# Learned estimates of DFT results for known or invented materials

We ran ML-PBEsol + SOC on Pd2La3 (R-3, #148) and found that its room-temperature resistivity is 253 uOhm cm.